Estimates, from a fitted model

Table. ML-estimated fundamental gap [eV].
cubic K<sub>3</sub>TaO<sub>4</sub> (I-43m) 4.63
CeFeO3 1.72
K<sub>2</sub>As<sub>2</sub>SnO<sub>6</sub> 3.83
AgHgPS3 2.31
CsSr<sub>5</sub>Nb<sub>3</sub>Ag<sub>18</sub>O<sub>22</sub> 2.23
Gd<sub>2</sub>ScTaO<sub>7</sub> 4.53
NaGaS<sub>2</sub> 3.55
BeZn2As2 1.11
Fe<sub>2</sub>InN<sub>3</sub>O<sub>12</sub> 2.78
Sr<sub>10</sub>Ge<sub>16</sub>(B<sub>2</sub>O<sub>17</sub>)<sub>3</sub> 5.27
Bi<sub>0.87</sub>O<sub>4</sub>Tb<sub>0.13</sub>V 2.65
TiSO 1.18
EuMnGe<sub>2</sub>O<sub>6</sub> 2.62
In<sub>2</sub>TeS<sub>4</sub> 2.03
Na<sub>2</sub>IrTeO<sub>6</sub> 1.08
K2PdI4 1.32